Estimates for ideal, clean interfaces

surrogate r2SCAN+rVV10 predicts that Au (100) on top of CdP₂ (100) (remark: this method failed a lab check: work of separation) has a work of separation (WoS) of 1.44 J m⁻².